Compound & Symmetry & System & Theory & Remark & Result \\
\hline
amorphous C64B32H4 at 2.449 g/cm³ & - & - & ML-r2SCAN+rVV10 & a learned potential made the glass & per-atom formation energy 0.44 eV atom⁻¹ \\
Fe (110)/baddeleyite-type ZrO$_2$ ($\bar{1}$11) interface & - & - & ML-r2SCAN+rVV10 & this method failed a lab check & work of separation (WoS) 1.69 J m⁻² \\
largely disordered BeRh/a-HfSiO$_4$ interface & - & - & ML-DFT-r2SCAN & a learned potential made the glass; this method failed a lab check & effective workfunction Φ$_{eff}$ 4.53 eV \\
a-WO$_3$-ZrO$_2$-SiO$_2$ (15 mol% ZrO$_2$ and 13 mol% SiO$_2$, balance WO$_3$) & - & - & ML-r2SCAN+rVV10 & a learned potential made the glass & material density 5.01 g/cm^3 \\
CsRbCN$_2$ & Cm & - & ML-DFT-r2SCAN & - & optical dielectric constant calculated with r2SCAN 2.79 \\
NiSiS$_3$ & Amm2 & - & ML-r2SCAN+rVV10 & - & estimated VBM–CBM gap 0.88 eV \\
TeO3 & C2/m & - & ML-r2SCAN and r2SCAN+rVV10 & - & ε$_s$ 7.2 \\
Na$_6$In$_2$BI$_3$O$_{18}$ & P$\bar{1}$ & - & ML-DFT-r2SCAN & - & formation energy from the elements -1.34 eV atom⁻¹ \\
Li$_2$U$_2$O$_7$ & C2/m & - & ML-DFT-r2SCAN & - & clamped-ion dielectric permittivity ε(∞) 4.23 \\
SnIn$_4$O$_8$(011) slab & Pnma & - & ML-DFT-r2SCAN & - & ionization energy 6.73 eV \\
Ba$_8$Ni$_2$Sb$_4$TeO$_{23}$ & R3 & - & ML-r2SCAN+U and PBEsol+U & - & ε$_s$ 18.9 \\
C$_2$H$_3$Cd$_2$N$_3$O$_5$S & C2/c & - & ML-r2SCAN+rVV10 & - & estimated VBM–CBM gap 4.21 eV \\
Tl$_3$Co$_2$PaO$_6$ & C2/m & H in an interstitial position (H$_{i}$) & an ML model of the study of a defect (r2SCAN, against HSE06's band edges, with one trapped carrier's self-interaction removed) & further charges may be stable & ΔE$_f$ of the defect at midgap under optimal growth conditions for its formation 0.62 eV \\
LuHf$_2$Pt$_3$Sn$_2$Ga(001) slab & P$\bar{4}$m2 & - & ML-DFT-r2SCAN & - & ionization energy 3.78 eV \\
MnTa$_2$RuO$_8$ & Pmmn & - & ML-r2SCAN+U & - & effective hole mass 3.9 mₑ \\
monolayer PtSe2 on ZrC(100) & - & - & ML-r2SCAN+rVV10 & - & work per unit area to rigidly separate the interface 0.78 J m⁻² \\
Fm$\bar{3}$m MgSe (100) on Fm$\bar{3}$m K$_2$O (110) & - & - & ML-r2SCAN+rVV10 & this method failed a lab check & work of interfacial separation 0.87 J m⁻² \\
Ag with Ga in solid solution (900 K) & - & - & ML-DFT-r2SCAN & - & grain boundary segregation free energy -0.20 eV \\
RuB2 on α-Ga2O3(0001) & - & - & ML-DFT-r2SCAN & - & interfacial energy γ 0.65 J m⁻² \\
DyFe4B & P6/mmm & - & ML-DFT-r2SCAN & - & plasma energy ħω_p 3.35 eV \\
NiPTe$_3$ & C2/m & - & ML-r2SCAN+rVV10 & - & effective hole mass 0.75 mₑ \\
ScNiGaN & P4/nmm & - & ML-DFT-r2SCAN & - & estimated VBM–CBM gap 0.00 eV \\
TeNpBr$_7$ & C2/m & - & ML-r2SCAN+rVV10 & - & formation energy from the elements -1.03 eV atom⁻¹ \\
P4$_2$/mnm GeO$_2$ (110) covered by F$\bar{4}$3m CuBr (110) & - & - & ML-r2SCAN+rVV10 with HSE06 band edges & - & ΔE$_v$ (CuBr relative to GeO$_2$) 2.94 eV \\